Compound & Space group & Functional & Surface energy [J/m2] \\
\hline
Mg$_{2}$B$_{2}$Si$_{6}$C$_{7}$O$_{3}$ (11$\bar{2}$2) & P$\bar{3}$m1 & ML-r2SCAN+rVV10 & 3.1 \\